Output of a DFT surrogate for real and hypothetical materials.

When monoclinic BaYCuO3 (space group P21/c) is calculated with ML-r2SCAN, quasi-harmonic to first order, the α_V/3 at 300 K (r2SCAN) is 7.8 ppm/°C.

When tetragonal Al2Co2In (space group P4/mbm) is calculated with ML-r²SCAN, the mean linear CTE at 300 K is 12.4 ppm/°C.

When Ba2ZnHf2OS6 (space group P-421m) is calculated with ML-r²SCAN, the mean linear CTE at 300 K is 9.9 ppm/°C.

We ran ML-r2SCAN, quasi-harmonic to first order on ZnSnO3 (space group R3c) and found that its α_V/3 at 300 K (r2SCAN) is 7.3 ppm/°C.

When monoclinic Th2Si4CO14 (space group C2/m) is calculated with ML-r2SCAN, quasi-harmonic to first order, the α_V/3 at 300 K (r2SCAN) is 1.4 ppm/°C.

When RbBa2Sr2Ca2H5S4 (space group C2/m) is calculated with ML-r2SCAN, quasi-harmonic to first order, the α_V/3 at 300 K (r2SCAN) is 17.2 ppm/°C.

We ran ML-r²SCAN on hexagonal TiAg3Ru13C (space group P6322) and found that its mean linear CTE at 300 K is 8.5 ppm/°C.

When tetragonal TiVP (space group P41) is calculated with ML-r2SCAN, quasi-harmonic to first order, the α_V/3 at 300 K (r2SCAN) is 7.5 ppm/°C.

We ran ML-r²SCAN on rhombohedral Y6TeO12 (space group R-3) and found that its mean linear CTE at 300 K is 7.5 ppm/°C.

When orthorhombic BiMg2O4 (space group P2221) is calculated with ML-r²SCAN, the mean linear CTE at 300 K is 9.5 ppm/°C.

When hexagonal Ti12SbPbSi4C6 (space group P-6) is calculated with ML-r2SCAN, quasi-harmonic to first order, the α_V/3 at 300 K (r2SCAN) is 7.9 ppm/°C.

We ran ML-r2SCAN, quasi-harmonic to first order on rhombohedral ScGaB3 (space group R-3m) and found that its α_V/3 at 300 K (r2SCAN) is 8.5 ppm/°C.

When Co7SiPt2 (space group R32) is calculated with ML-r²SCAN, the mean linear CTE at 300 K is 11.7 ppm/°C.

We ran ML-r2SCAN, quasi-harmonic to first order on cubic Tb4MgGe6Al6 (space group Im-3m) and found that its α_V/3 at 300 K (r2SCAN) is 15.9 ppm/°C.

We ran ML-r²SCAN on monoclinic V2RuIr (space group P21/m) and found that its mean linear CTE at 300 K is 7.3 ppm/°C.

When rhombohedral MgZn3Se4 (space group R-3m) is calculated with ML-r²SCAN, the mean linear CTE at 300 K is 17.4 ppm/°C.

When KC4O3SF9 (space group P-1) is calculated with ML-r2SCAN, quasi-harmonic to first order, the α_V/3 at 300 K (r2SCAN) is 30.0 ppm/°C.

When cubic Zr6Nb2C7 (space group P4332) is calculated with ML-r²SCAN, the mean linear CTE at 300 K is 5.4 ppm/°C.

When orthorhombic Al2VO5 (space group Pnma) is calculated with ML-r2SCAN, quasi-harmonic to first order, the α_V/3 at 300 K (r2SCAN) is 4.4 ppm/°C.

We ran ML-r²SCAN on orthorhombic LiMgInO3 (space group Imm2) and found that its mean linear CTE at 300 K is 14.5 ppm/°C.

We ran ML-r2SCAN, quasi-harmonic to first order on TiMnGe2 (space group Pbam) and found that its α_V/3 at 300 K (r2SCAN) is 13.2 ppm/°C.

When rhombohedral InIrS3 (space group R3m) is calculated with ML-r2SCAN, quasi-harmonic to first order, the α_V/3 at 300 K (r2SCAN) is 8.1 ppm/°C.

We ran ML-r2SCAN+rVV10, quasi-harmonic to first order on rhombohedral LiLaS2 (space group R-3m) and found that its α_V/3 at 300 K (r2SCAN) is 22.8 ppm/°C.

When tetragonal GeNiSi4 (space group P4/mmm) is calculated with ML-r²SCAN, the mean linear CTE at 300 K is 7.4 ppm/°C.

When rhombohedral Cr18O21N4 (space group R32) is calculated with ML-r2SCAN, quasi-harmonic to first order, the α_V/3 at 300 K (r2SCAN) is 5.1 ppm/°C.

When NSiTe3 (space group R-3) is calculated with ML-r2SCAN+rVV10, quasi-harmonic to first order, the α_V/3 at 300 K (r2SCAN) is 12.6 ppm/°C.

When monoclinic Sr8AsN4 (space group C2/m) is calculated with ML-r2SCAN, quasi-harmonic to first order, the α_V/3 at 300 K (r2SCAN) is 12.5 ppm/°C.

We ran ML-r2SCAN, quasi-harmonic to first order on hexagonal Hf4AlC3 (space group P63/mmc) and found that its α_V/3 at 300 K (r2SCAN) is 6.0 ppm/°C.

When RuBiO3 (space group R3c) is calculated with ML-r2SCAN, quasi-harmonic to first order, the α_V/3 at 300 K (r2SCAN) is 6.8 ppm/°C.

We ran ML-r2SCAN+rVV10 on monoclinic Ca2ScSbP4 (space group C2) and found that its mean linear CTE at 300 K is 12.2 ppm/°C.

We ran ML-r2SCAN, quasi-harmonic to first order on trigonal YInAl2S6 (space group P31) and found that its α_V/3 at 300 K (r2SCAN) is 8.1 ppm/°C.

We ran ML-r2SCAN, quasi-harmonic to first order on cubic YIn3 (space group Pm-3m) and found that its α_V/3 at 300 K (r2SCAN) is 17.5 ppm/°C.